Machine-learning estimates, not calculations

| crystal | space group | system | method | migration barrier [eV] |
|---|---|---|---|---|
| Si | Fd-3m | Cd migration by the interstitial mechanism, diamond-cubic, charge +1 | ML-estimated DFT-HSE06 | 0.63 |